formula & space group & case & functional & remark & transition level above valence band (0/-1) [eV] \\
\hline
ScBO$_3$ (scandium borate) & R-3c, no. 167 & silicon atom occupying a boron lattice site ($\mathrm{Si_{B}}$) & ML-HSE06 & further charges may be stable & 5.1 \\